ML-DFT-r2SCAN gives a-Si0.55Mg0.33Ca0.12O1.55 (remark: a learned potential made the glass) a static dielectric constant of 6.95.

ML-DFT-r2SCAN predicts that a-As0.68Te0.28Si0.04 (remark: a learned potential made the glass) has a static dielectric constant of 20.0.

ML-DFT-r2SCAN gives a-Hf0.73Ta0.21Si0.06O2.1 (remark: a learned potential made the glass) a static dielectric constant of 17.8.

ML-DFT-r2SCAN gives a-Zr0.64Hf0.22Nb0.14O2.07 (remark: a learned potential made the glass) a static dielectric constant of 23.0.

ML-DFT-r2SCAN gives a-Te0.56Si0.34Ge0.06Sb0.04 (remark: a learned potential made the glass) a static dielectric constant of 12.8.

ML-DFT-r2SCAN gives a-Ti0.43Ta0.32Nb0.25O2.29 (remark: a learned potential made the glass) a static dielectric constant of 24.5.

ML-DFT-r2SCAN gives amorphous Si77La23 oxynitride with 20% N (remark: a learned potential made the glass) a static dielectric constant of 9.4.

ML-DFT-r2SCAN predicts that a-Si0.79In0.21Ox (remark: a learned potential made the glass) has a static dielectric constant of 5.53.

ML-DFT-r2SCAN predicts that a-Ta0.42Hf0.34Ti0.13Zr0.11O2.21 (remark: a learned potential made the glass) has a static dielectric constant of 19.9.

ML-DFT-r2SCAN predicts that a-S0.62Ga0.29Ge0.09 (remark: a learned potential made the glass) has a static dielectric constant of 9.3.

ML-DFT-r2SCAN gives a-Hf0.62La0.38O1.81 (remark: a learned potential made the glass) a static dielectric constant of 21.5.

ML-DFT-r2SCAN predicts that a-Hf0.84Ta0.12W0.04Ox (remark: a learned potential made the glass) has a static dielectric constant of 18.8.